Estimated by a model fitted to DFT

compound; method; ideal work of separation [J/m2]
sulvanite-type Cu3TaTe4 (110) with a tetragonal CuGaTe2 (110) overlayer; surrogate r²SCAN+rVV10; 0.57
tetragonal CoSn2 (101) with a rock-salt TbAs (100) overlayer; surrogate r²SCAN+rVV10; 0.98